Machine-learning estimates, not calculations

Task: estimate the surrogate HSE06 result for Re on Hf's site next to Sc on Hf's site in m-HfO2 (remark: shallow levels aren't counted).
Answer: -1/-2 thermodynamic level below the CBM 0.64 eV

Task: estimate the estimated HSE06 result for the F_O-Lu_Al complex in α-Al2O3 in R-3c.
Answer: neutral binding energy 0.94 eV

Task: estimate the ML-estimated r2SCAN result for As_Si with a neighbouring V_Si in charge state 0 in 4H-SiC.
Answer: long-range migration barrier 4.63 eV